Estimated by a model fitted to DFT

tetragonal TiAl (001) grown on orthorhombic Ti3B4 (001) by surrogate r2SCAN+rVV10 => ideal work of separation (W_sep) 3.51 J/m^2
Fm-3m LiI(100) on I4/mmm Ba2HfS4(001) by surrogate r2SCAN+rVV10 => ideal work of separation (W_sep) 0.44 J/m^2